Output of a DFT surrogate for possibly hypothetical materials (not calculations)

1. Hf3Ni10As7P3 in C2/m, No. 12: ML-r²SCAN energy of the lowest non-ferromagnetic order relative to the ferromagnetic state 0 meV per magnetic atom